Estimated by a model fitted to DFT

With ML-r2SCAN+rVV10, we obtain for Sn(100) (I41/amd) on MoO2(10-1) (P21/c) a work of separation of 0.71 J/m^2.

Calculations on the corundum-structured Al2O3(0001)/Sr(111) interface with ML-r2SCAN+rVV10 (remark: this method failed a lab check: a work of adhesion's change between two substrates) yield a work of separation of 1.54 J/m^2.